Surrogate-model predictions for possibly hypothetical materials:

[ML-r2SCAN with HSE06 band edges] Pd3Sn contact to β-Ga2O3 (001) (remark: this method failed a lab check): electron injection barrier = 1.19 eV